* SiGe(110) covered by IrSn$_2$: ML-r2SCAN with HSE06 band edges (remark: this method failed a lab check) φ$_{Bn}$ 0.81 eV
* CdS(000$\bar{1}$) covered by NbIr: ML-r2SCAN with HSE06 band edges (remark: this method failed a lab check) φ$_{Bn}$ 0.37 eV